Output of a DFT surrogate for known or invented materials.

According to ML-DFT (r2SCAN), Al5CaMg3Pd14V (P3m1, no. 156) has a cohesive energy per atom of 4.34 eV per atom.

According to ML-DFT (r2SCAN), Al12Zn7Ni7Sn2O36 (C2/c) has a cohesive energy per atom of 5.40 eV per atom.

According to ML-DFT (r2SCAN), Al3HMgO8Sn (C2, no. 5) has a cohesive energy per atom of 5.62 eV per atom.

According to ML-r2SCAN+rVV10, STl2 (R-3m, no. 166) has a cohesive energy per atom of 2.92 eV per atom.

According to ML-DFT (r2SCAN), Al2CGe3Ta3Y2 (C2/m, no. 12) has a cohesive energy per atom of 5.97 eV per atom.

At the ML-DFT (r2SCAN) level, As2CuKLiO7 (P21/c, no. 14) shows a cohesive energy per atom of 4.20 eV per atom.

At the ML-DFT (r2SCAN) level, B3Mg4Mo (P63, no. 173) shows a cohesive energy per atom of 4.00 eV per atom.

At the ML-DFT (r2SCAN) level, Pd2Rh9Sb (P4/mmm) shows a cohesive energy per atom of 4.97 eV per atom.

At the ML-DFT (r2SCAN) level, Ag2RhSn (P4mm) shows a cohesive energy per atom of 3.71 eV per atom.

According to ML-DFT (r2SCAN), Be9PbS10 (C2221, no. 20) has a cohesive energy per atom of 4.41 eV per atom.

According to ML-r2SCAN+rVV10, BiF6HK2 (P1, no. 1) has a cohesive energy per atom of 3.80 eV per atom.

According to ML-r2SCAN+rVV10, Mg2As2Se6 (Pc) has a cohesive energy per atom of 3.20 eV per atom.

At the ML-DFT (r2SCAN) level, Ba21F12OS8Se6 (Cm, no. 8) shows a cohesive energy per atom of 5.02 eV per atom.

According to ML-DFT (r2SCAN), Sc7Sn2Se13 (R3) has a cohesive energy per atom of 4.65 eV per atom.

At the ML-DFT (r2SCAN) level, O12RhSr4Ti3 (C2/m, no. 12) shows a cohesive energy per atom of 6.10 eV per atom.

According to ML-DFT (r2SCAN), La3CeCr3Ni9N2 (P21/m) has a cohesive energy per atom of 4.76 eV per atom.

According to ML-DFT (r2SCAN), NaRuO2 (C2/m) has a cohesive energy per atom of 4.54 eV per atom.

At the ML-DFT (r2SCAN) level, CsKGaAlSe4 (C2) shows a cohesive energy per atom of 3.46 eV per atom.

According to ML-r2SCAN+rVV10, HgMgSTe (R3m, no. 160) has a cohesive energy per atom of 2.77 eV per atom.

According to ML-DFT (r2SCAN), AgNi4P2Pd8Ra (C2/m, no. 12) has a cohesive energy per atom of 4.22 eV per atom.

According to ML-DFT (r2SCAN), IrPd2Pt8 (Immm, no. 71) has a cohesive energy per atom of 5.50 eV per atom.

At the ML-r2SCAN+rVV10 level, I8La2Sn (C2/m, no. 12) shows a cohesive energy per atom of 3.51 eV per atom.

At the ML-r2SCAN+rVV10 level, InNb3O9 (P21/m, no. 11) shows a cohesive energy per atom of 6.45 eV per atom.

According to ML-DFT (r2SCAN), CrTa3V8N6 (Cm) has a cohesive energy per atom of 6.22 eV per atom.